Surrogate-model predictions

Within ML-predicted r2SCAN+rVV10, the P4/nmm PrOI(001)/F-43m BeSe(100) interface is found to have a work of separation of 0.2 J/m².

I41md TaAs(101) on R-3m RbErS2(0001) was studied in ML-predicted r2SCAN+rVV10 (remark: this method failed a lab check: work of separation), where its work of separation equals 0.35 J/m².

Within ML-predicted r2SCAN+rVV10, Pm-3m SrHg(110) on P63/mmc Er(0001) is found to have a work of separation of 1.69 J/m².

the Pm-3m YZn(110)/I41/a SrZnF4(101) interface was studied in ML-predicted r2SCAN+rVV10 (remark: this method failed a lab check: work of separation), where its work of separation equals 2.29 J/m².

P-3m1 ZrTe2(0001) on Pm-3m PrHg(111) was studied in ML-predicted r2SCAN+rVV10, where its work of separation equals 1.41 J/m².

Within ML-predicted r2SCAN+rVV10, the Pm-3m TiRe(111)/R-3m RbTmO2(10-14) interface (remark: this method failed a lab check: work of separation) is found to have a work of separation of 1.68 J/m².

Within ML-predicted r2SCAN+rVV10, the Fm-3m Ag(111)/F-43m TiCoSb(100) interface (remark: this method failed a lab check: work of separation) is found to have a work of separation of 1.84 J/m².

Within ML-predicted r2SCAN+rVV10, the Ccce AuSn4(010)/I4/mmm Na2HgO2(001) interface (remark: this method failed a lab check: work of separation) is found to have a work of separation of 0.51 J/m².

Within ML-predicted r2SCAN+rVV10, the Fm-3m Cu(111)/Pmn21 Ag3PS4(010) interface (remark: this method failed a lab check: work of separation) is found to have a work of separation of 1.28 J/m².

the R-3m Bi(0001)/C2/m AlNbO4(110) interface was studied in ML-predicted r2SCAN+rVV10 (remark: this method failed a lab check: work of separation), where its work of separation equals 0.39 J/m².

P63/mmc Zn(10-10) on P63mc BeO(0001)B was studied in ML-predicted r2SCAN+rVV10 (remark: this method failed a lab check: work of separation), where its work of separation equals 0.94 J/m².

the Pna21 ZnGeN2(100)/Pm-3m KMgF3(100) interface was studied in ML-predicted r2SCAN+rVV10, where its work of separation equals 0.87 J/m².

Within ML-predicted r2SCAN+rVV10, the I4/mmm WSi2(110)/P63/mmc Cr2AlC(0001) interface is found to have a work of separation of 5.27 J/m².

Within ML-predicted r2SCAN+rVV10, the I4/mmm Ba3In2O6(001)/R-3m KLaS2(10-14) interface is found to have a work of separation of 1.33 J/m².

Within ML-predicted r2SCAN+rVV10, the I4/mmm HfH2(101)/P63/mmc Zr2InN(10-10) interface is found to have a work of separation of 1.37 J/m².

Within ML-predicted r2SCAN+rVV10, the P63/mmc Mo2GaC(0001)/P42/mnm RuO2(101) interface is found to have a work of separation of 4.48 J/m².

the I4/mcm TiSb2(110)/P4/mmm BaNb7O9(001) interface was studied in ML-predicted r2SCAN+rVV10, where its work of separation equals 0.93 J/m².

the Pm-3m PrMg(110)/P-6m2 WC(11-20) interface was studied in ML-predicted r2SCAN+rVV10, where its work of separation equals 3.14 J/m².

the P63mc AlN(10-10)/Pbcn CaNb2O6(100) interface was studied in ML-predicted r2SCAN+rVV10, where its work of separation equals 1.1 J/m².

the I4mm Pb2ZrTiO6(110) [perovskite (100)]/I-42d MgGeAs2(100) interface was studied in ML-predicted r2SCAN+rVV10, where its work of separation equals 1.41 J/m².

Within ML-predicted r2SCAN+rVV10, the interface between Pd(001) and Ta-terminated Ta2AlC(0001) (remark: this method has passed no lab check, and failed one on pairs that react) is found to have a work of separation of 5.73 J/m².

Within ML-predicted r2SCAN+rVV10, P63/mmc NiAs(10-10) on R-3c InBO3(10-11) (remark: this method failed a lab check: work of separation) is found to have a work of separation of 0.69 J/m².

the Fm-3m Co2MnGa(100)/P4/mmm MnGa(001) interface was studied in ML-predicted r2SCAN+rVV10, where its work of separation equals 5.13 J/m².

Within ML-predicted r2SCAN+rVV10, I4/mcm Hf2Si(211) on I4/mmm VNi3(101) is found to have a work of separation of 4.88 J/m².